Surrogate-model predictions

I4/mmm TiH2(101) on Immm CsO(011)
functional: ML-r²SCAN+rVV10
remark: this method failed a lab check: work of separation
work of separation: 0.35 J/m²

tetragonal TaNi2(112)/cubic RuSi(110) interface
functional: ML-r²SCAN+rVV10
remark: this method failed a lab check: work of separation
work of separation: 4.81 J/m²

cubic TiRe(110)/orthorhombic Te2SO7(010) interface
functional: ML-r²SCAN+rVV10
remark: this method failed a lab check: work of separation
work of separation: 0.92 J/m²

cubic AlAs(110)/cubic CeO2(110) interface
functional: ML-r²SCAN+rVV10
work of separation: 1.96 J/m²

cubic LaMg3(110)/orthorhombic ThSe2(100) interface
functional: ML-r²SCAN+rVV10
remark: this method failed a lab check: work of separation
work of separation: 1.2 J/m²

Fd-3m Pd13Te3(100) on F-43m CdTe(100)
functional: ML-r²SCAN+rVV10
remark: this method failed a lab check: work of separation
work of separation: 1.65 J/m²

cubic Fe(100)/cubic RuAl(110) interface
functional: ML-r²SCAN+rVV10
work of separation: 3.92 J/m²

cubic Mo3Ge(100)/tetragonal Ta3B2(100) interface
functional: ML-r²SCAN+rVV10
work of separation: 5.12 J/m²